Estimated by a model fitted to DFT

We ran ML-estimated r2SCAN+rVV10 on Hf₂Si(001) (I4/mcm) on a TmIn₃(100) (Pm3̄m) substrate and found that its work of separation is 3.1 J m⁻². We ran ML-estimated r2SCAN+rVV10 on Zr₂Si(101) (I4/mcm) on a HfB₂(112̄0) (P6/mmm) substrate and found that its work of separation is 3.7 J m⁻². When V₃B₂(100) (P4/mbm) on a Pt(111) (Fm3̄m) substrate is calculated with ML-estimated r2SCAN+rVV10, the work of separation is 5.7 J m⁻². We ran ML-estimated r2SCAN+rVV10 on LaCuO₃(112̄0) (R3̄c) on a BiGaO₃(001) (Pcca) substrate (remark: this method failed a lab check: work of separation) and found that its work of separation is 1.4 J m⁻². When V₃B₄(001) (Immm) on an Au(100) (Fm3̄m) substrate is calculated with ML-estimated r2SCAN+rVV10, the work of separation is 4.4 J m⁻². We ran ML-estimated r2SCAN+rVV10 on ScB₂(101̄1) (P6/mmm) on a MgAu(110) (Pm3̄m) substrate and found that its work of separation is 2.5 J m⁻². When TiB(101) (Pnma) on a MoTe₂(0001) (P6₃/mmc) substrate is calculated with ML-estimated r2SCAN+rVV10 (remark: this method failed a lab check: work of separation), the work of separation is 1.7 J m⁻². We ran ML-estimated r2SCAN+rVV10 on P213 CoSi(100) on I4/m Ba2CaWO6(110) (remark: this method failed a lab check: work of separation) and found that its work of separation is 1.8 J m⁻². We ran ML-estimated r2SCAN+rVV10 on SnO(001) (P4/nmm) on a MgAs₄(101) (P4₁2₁2) substrate and found that its work of separation is 0.3 J m⁻². We ran ML-estimated r2SCAN+rVV10 on LaRh(010) (Cmcm) on a TmTl(100) (Pm3̄m) substrate and found that its work of separation is 2 J m⁻². When P3121 IrGe4(10-11) on P63/mmc InGaO3(0001) is calculated with ML-estimated r2SCAN+rVV10 (remark: this method failed a lab check: work of separation), the work of separation is 1.1 J m⁻². We ran ML-estimated r2SCAN+rVV10 on FeP₂(001) (Pnnm) on a SnNb₂O₆(100) (C2/c) substrate and found that its work of separation is 1.2 J m⁻². When ZnO(101̄0) (P6₃mc) on an InGaN₂(010) (Pmc2₁) [wurtzite (10-10)] substrate is calculated with ML-estimated r2SCAN+rVV10, the work of separation is 2.9 J m⁻². We ran ML-estimated r2SCAN+rVV10 on V(110) (Im3̄m) on an YNiSb(110) (F4̄3m) substrate (remark: this method failed a lab check: work of separation) and found that its work of separation is 3 J m⁻². When Nb₃Si₂(100) (P4/mbm) on a Sn(100) (I4₁/amd) substrate is calculated with ML-estimated r2SCAN+rVV10, the work of separation is 2.4 J m⁻². When TiN(100) (Fm3̄m) on a Mo₃Al₂C(100) (P4₁32) substrate is calculated with ML-estimated r2SCAN+rVV10, the work of separation is 3 J m⁻². We ran ML-estimated r2SCAN+rVV10 on Fddd TiSi2(111) on Cmcm LaRh(001) and found that its work of separation is 3 J m⁻². We ran ML-estimated r2SCAN+rVV10 on P63/mmc Mg(10-11) on Im-3m Ta(100) and found that its work of separation is 2.4 J m⁻². When P6/mmm ScB2(0001) on Pnma YScO3(100) is calculated with ML-estimated r2SCAN+rVV10 (remark: this method failed a lab check: work of separation), the work of separation is 2.2 J m⁻². When Cu₃Au(100) (Pm3̄m) on an Ag(110) (Fm3̄m) substrate is calculated with ML-estimated r2SCAN+rVV10, the work of separation is 2.6 J m⁻². We ran ML-estimated r2SCAN+rVV10 on W(110) (Im3̄m) on a CaCl₂(010) (Pnnm) substrate (remark: this method failed a lab check: work of separation) and found that its work of separation is 0.7 J m⁻². When Ta(100) (Im3̄m) on a VIr₃(100) (Pm3̄m) substrate is calculated with ML-estimated r2SCAN+rVV10, the work of separation is 5.4 J m⁻². When LuIr₂(100) (Fd3̄m) on a ScSi(111) (Cmcm) substrate is calculated with ML-estimated r2SCAN+rVV10, the work of separation is 3.6 J m⁻². We ran ML-estimated r2SCAN+rVV10 on YCrO₃(100) (Pnma) on a LaAlO₃(101̄4) (R3̄c) substrate and found that its work of separation is 3.4 J m⁻².